Surrogate-model predictions

Task: estimate the estimated r2SCAN+rVV10 result for Nb(110) (Im3̄m) covered by ZrSi₂(010) (Cmcm).
Answer: work per unit area to separate the interface into two free surfaces 4.74 J/m2

Q: What does estimated r2SCAN+rVV10 give for HfO₂(110) (Pca2₁) covered by Th(100) (Fm3̄m) (remark: this method failed a lab check: work of separation)?
A: The work per unit area to separate the interface into two free surfaces is 2.01 J/m2.

Task: estimate the estimated r2SCAN+rVV10 result for Ti(101̄1) (P6₃/mmc) covered by Ga(001) (Cmce).
Answer: work per unit area to separate the interface into two free surfaces 3.47 J/m2

Task: estimate the estimated r2SCAN+rVV10 result for Sr(111) on Mo2N(101) (anti-anatase structure) (remark: this method has passed no lab check, and failed one on pairs that react).
Answer: reversible work per unit area to separate the interface into two free surfaces 2.48 J/m2

Task: estimate the estimated r2SCAN+rVV10 result for TiSb₂(101) (I4/mcm) covered by TmIn₃(100) (Pm3̄m).
Answer: work per unit area to separate the interface into two free surfaces 1.69 J/m2

Q: What does estimated r2SCAN+rVV10 give for P-3m1 ZrS2(0001) on Pnma BaBr2(001)?
A: The work per unit area to separate the interface into two free surfaces is 0.26 J/m2.

Q: What does estimated r2SCAN+rVV10 give for CuAu(001) (P4/mmm) covered by Nb(110) (Im3̄m)?
A: The work per unit area to separate the interface into two free surfaces is 3.87 J/m2.

Q: What does estimated r2SCAN+rVV10 give for YSb(100) (Fm3̄m) covered by TaMoN(001) (P4/nmm)?
A: The work per unit area to separate the interface into two free surfaces is 1.1 J/m2.

Task: estimate the estimated r2SCAN+rVV10 result for MgI₂(0001) (P3̄m1) covered by PtF₄(100) (Fdd2).
Answer: work per unit area to separate the interface into two free surfaces 0.25 J/m2

Task: estimate the estimated r2SCAN+rVV10 result for Ti₆O(101̄0) (P3̄1c) covered by Tl(0001) (P6₃/mmc).
Answer: work per unit area to separate the interface into two free surfaces 2.29 J/m2

Task: estimate the estimated r2SCAN+rVV10 result for V₃Ge(111) (Pm3̄n) covered by Ac(111) (Fm3̄m).
Answer: work per unit area to separate the interface into two free surfaces 2.76 J/m2

Q: What does estimated r2SCAN+rVV10 give for PdSi(101) (Pnma) covered by Ta₂AlC(0001) (P6₃/mmc)?
A: The work per unit area to separate the interface into two free surfaces is 4.1 J/m2.

Task: estimate the estimated r2SCAN+rVV10 result for LaYO₃(100) (Pnma) covered by Sr₂NBr(101̄4) (R3̄m).
Answer: work per unit area to separate the interface into two free surfaces 0.82 J/m2

Task: estimate the estimated r2SCAN+rVV10 result for Fm-3m Rb2O(110) on F-43m GaP(110).
Answer: work per unit area to separate the interface into two free surfaces 0.58 J/m2

Task: estimate the estimated r2SCAN+rVV10 result for GdVO₄(100) (I4₁/amd) covered by RbTbSe₂(0001) (R3̄m).
Answer: work per unit area to separate the interface into two free surfaces 0.32 J/m2

Q: What does estimated r2SCAN+rVV10 give for quartz-type GeO₂(0001) covered by Ca(111) (remark: this method failed a lab check: a work of adhesion's change between two substrates)?
A: The reversible work per unit area to separate the interface into two free surfaces is 1.67 J/m2.

Task: estimate the estimated r2SCAN+rVV10 result for Pm-3m BaZrO3(110) on Fddd Sc2Te3(001).
Answer: work per unit area to separate the interface into two free surfaces 1.47 J/m2

Task: estimate the estimated r2SCAN+rVV10 result for WC-terminated W₂C(110) covered by Os(0001) (remark: this method has passed no lab check, and failed one on pairs that react).
Answer: reversible work per unit area to separate the interface into two free surfaces 4.73 J/m2

Task: estimate the estimated r2SCAN+rVV10 result for Nb₃B₂(100) (P4/mbm) covered by Ti₂N(210) (P4₂/mnm).
Answer: work per unit area to separate the interface into two free surfaces 4.27 J/m2

Q: What does estimated r2SCAN+rVV10 give for Ge(111) (Fd3̄m) covered by CdAs₂(100) (I4₁22)?
A: The work per unit area to separate the interface into two free surfaces is 1.19 J/m2.

Task: estimate the estimated r2SCAN+rVV10 result for ZrMo₂(110) (Fd3̄m) covered by W₂B(101) (I4/mcm).
Answer: work per unit area to separate the interface into two free surfaces 6.36 J/m2

Task: estimate the estimated r2SCAN+rVV10 result for CuI(100) (F4̄3m) covered by NiS(112̄0) (R3m) (remark: this method failed a lab check: work of separation).
Answer: work per unit area to separate the interface into two free surfaces 0.53 J/m2

Q: What does estimated r2SCAN+rVV10 give for TiGe₂(010) (Fddd) covered by CuAu(110) (P4/mmm)?
A: The work per unit area to separate the interface into two free surfaces is 2.36 J/m2.

Task: estimate the estimated r2SCAN+rVV10 result for Cr₅B₃(001) (I4/mcm) covered by YMg(100) (Pm3̄m).
Answer: work per unit area to separate the interface into two free surfaces 3.93 J/m2

Task: estimate the estimated r2SCAN+rVV10 result for As₂S₃(010) (P2₁/c) covered by TiH₂(101) (I4/mmm) (remark: this method failed a lab check: work of separation).
Answer: work per unit area to separate the interface into two free surfaces 1 J/m2

Task: estimate the estimated r2SCAN+rVV10 result for V-terminated SrVO₃(001) covered by TiAl(101) (remark: this method has passed no lab check, and failed one on pairs that react).
Answer: reversible work per unit area to separate the interface into two free surfaces 2.54 J/m2

Task: estimate the estimated r2SCAN+rVV10 result for CaCd₂As₂(0001) (P3̄m1) covered by Lu(101̄0) (P6₃/mmc) (remark: this method failed a lab check: work of separation).
Answer: work per unit area to separate the interface into two free surfaces 2.27 J/m2

Task: estimate the estimated r2SCAN+rVV10 result for Cu₂O(110) (Pn3̄m) covered by FePt(001) (P4/mmm) (remark: this method failed a lab check: work of separation).
Answer: work per unit area to separate the interface into two free surfaces 2.46 J/m2

Task: estimate the estimated r2SCAN+rVV10 result for Im-3m Cs(111) on Pnma SrCaSn(001) (remark: this method failed a lab check: work of separation).
Answer: work per unit area to separate the interface into two free surfaces 0.44 J/m2

Task: estimate the estimated r2SCAN+rVV10 result for ThSe₂(101) (Pnma) covered by Co(110) (Fm3̄m) (remark: this method failed a lab check: work of separation).
Answer: work per unit area to separate the interface into two free surfaces 1.98 J/m2

Q: What does estimated r2SCAN+rVV10 give for Pa-3 PdAs2(110) on R-3m KBiS2(10-14) (remark: this method failed a lab check: work of separation)?
A: The work per unit area to separate the interface into two free surfaces is 0.64 J/m2.

Task: estimate the estimated r2SCAN+rVV10 result for Fm-3m SrTe(100) on P42/mnm TiO2(100).
Answer: work per unit area to separate the interface into two free surfaces 0.7 J/m2